None of the values below was calculated or measured; each is a machine-learned estimate of what the named method would yield. Some random noise has been added.

Q: What is the ML-predicted hybrid DFT (HSE06) E_b (neutral pair from neutral constituents, isolated defects minus complex) for an Y(Ge)-Pd(Ge) pair in zinc-blende SiGe (atomically ordered alloy)? A: 1.20 eV.
Going by ML-predicted hybrid DFT (HSE06), the pair binding energy for neutral defects (> 0 is attractive) for Hf on Ge's site next to interstitial B in zinc-blende SiGe (F-43m, an ordered alloy) should be about 3.7 eV.
For the E_bind (neutral pair from neutral constituents, > 0 is attractive) of the (Fe_Ge–La_Ge) defect complex in zinc-blende Si₀.₅Ge₀.₅ (compositionally ordered alloy), ML-predicted hybrid DFT (HSE06) yields 1.2 eV.
We report the ML-predicted hybrid DFT (HSE06) complex binding energy (neutral defects, > 0 is attractive) for the Sc–P complex (Sc$_\text{i}$–P$_\text{Si}$) in zinc-blende Si$_{0.5}$Ge$_{0.5}$ (ordered mixed crystal) as 0.6 eV.
With exchange and correlation described by ML-predicted hybrid DFT (HSE06), the binding energy E_b for neutral defects (energy released on pairing) for the vacancy-Pt pair (V_In–Pt_i) in monoclinic InGaZnO4 (indium gallium zinc oxide) (P2/m, an ordered alloy) is 8.1 eV.
